Estimated by a model fitted to DFT

Formula & Functional & Remark & Work of separation [J/m²] \\
\hline
orthorhombic lanthanum indate (110) covered by zinc-blende beryllium telluride (110) & ML-r²SCAN+rVV10 & - & 0.9 \\
tetragonal trinickel phosphide (100) covered by fcc copper(111) & ML-r²SCAN+rVV10 & - & 3.1 \\
tetragonal VNi$_3$(112) covered by orthorhombic ditungsten carbide (010) & ML-r²SCAN+rVV10 & - & 5 \\
palladium(001) on top of orthorhombic perovskite-structured lanthanum indate (100) & ML-r²SCAN+rVV10 & this method failed a lab check: a work of adhesion's change between two substrates & 1.7 \\
P4/mmm MnIr(112) on Cmcm ScSi(001) & ML-r²SCAN+rVV10 & - & 3.8 \\
Fm-3m Co2MnGe(100) on Fm-3m ZrN(100) & ML-r²SCAN+rVV10 & - & 3.1 \\
orthorhombic hafnium monosilicide (210) covered by MAX-phase Ti$_2$AlN(0001) & ML-r²SCAN+rVV10 & - & 3.9 \\
rhombohedral Y$_6$WO$_{12}$(10-11) covered by orthorhombic copper monotelluride (001) & ML-r²SCAN+rVV10 & this method failed a lab check: work of separation & 0.5 \\
calcium(111) on top of zircon-structured zirconium silicate (101) & ML-r²SCAN+rVV10 & this method failed a lab check: a work of adhesion's change between two substrates & 1.7 \\
cubic lead sulfide (111) covered by trigonal zirconium disulfide (0001) & ML-r²SCAN+rVV10 & - & 0.3 \\
Pm-3n Mo3Ge(111) on P-3m1 CaI2(0001) & ML-r²SCAN+rVV10 & this method failed a lab check: work of separation & 0.5 \\
Pm-3m PrMg(110) on Pm-3m YPd3(100) & ML-r²SCAN+rVV10 & - & 3.3 \\
rhombohedral RbNdSe$_2$(0001) covered by WC-type molybdenum phosphide (10-11) & ML-r²SCAN+rVV10 & this method failed a lab check: work of separation & 0.4 \\
zirconium(0001) on top of alumina(01−12) (corundum type) & ML-r²SCAN+rVV10 & this method failed a lab check: a work of adhesion's change between two substrates & 2.1 \\
Sr(001) on CoSi(001) (FeSi structure) & ML-r²SCAN+rVV10 & this method has passed no lab check, and failed one on pairs that react & 2.1 \\
cubic lanthanum dihydride (111) covered by α-Al(111) & ML-r²SCAN+rVV10 & - & 1.5 \\
Pnna BiNbO4(010) on Fd-3m ZnCr2O4(111) & ML-r²SCAN+rVV10 & - & 1.2 \\
columbite calcium metaniobate (100) covered by hexagonal Pt$_2$B(0001) & ML-r²SCAN+rVV10 & this method failed a lab check: work of separation & 0.8 \\
hexagonal tungsten carbide (10-10) covered by hexagonal Nb$_4$AlC$_3$(0001) & ML-r²SCAN+rVV10 & - & 5.7 \\
hexagonal InGaO$_3$(0001) covered by fcc palladium(100) & ML-r²SCAN+rVV10 & this method failed a lab check: work of separation & 1.3 \\
WC-type molybdenum phosphide (10-11) covered by hexagonal niobium diselenide (0001) & ML-r²SCAN+rVV10 & - & 1.7 \\
orthorhombic SrN$_6$(011) covered by tetragonal tin(110) & ML-r²SCAN+rVV10 & this method failed a lab check: work of separation & 0.3 \\
MAX-phase Ti$_2$AlN(0001) covered by orthorhombic titanium digermanide (001) & ML-r²SCAN+rVV10 & - & 4.8 \\
cubic potassium chloride (100) covered by tetragonal Ca$_4$As$_2$O(001) & ML-r²SCAN+rVV10 & - & 0.7 \\
tetragonal pentamolybdenum trisilicide (101) covered by hexagonal ruthenium(10-11) & ML-r²SCAN+rVV10 & - & 5.3 \\
tetragonal CsAgO(110) covered by tetragonal Cr$_5$B$_3$(101) & ML-r²SCAN+rVV10 & this method failed a lab check: work of separation & 1.8 \\
half-Heusler lithium zinc phosphide (110) covered by tetragonal lanthanum oxychloride (001) & ML-r²SCAN+rVV10 & - & 0.3 \\
cubic MgSe$_2$(100) covered by cubic boron arsenide (100) & ML-r²SCAN+rVV10 & - & 1.1 \\
Fd-3m HfMo2(111) on P6/mmm TaB2(10-12) & ML-r²SCAN+rVV10 & - & 4.7 \\
tetragonal niobium phosphide (101) covered by anti-ThCr2Si2-type La$_2$BiO$_2$(101) & ML-r²SCAN+rVV10 & - & 1.7 \\
rhombohedral gallium fluoride (10-14) covered by hexagonal hafnium diboride (10-11) & ML-r²SCAN+rVV10 & this method failed a lab check: work of separation & 1.8 \\
Pm-3m NbIr3(111) on P63/mmc MoS2(0001) & ML-r²SCAN+rVV10 & this method failed a lab check: work of separation & 1.7 \\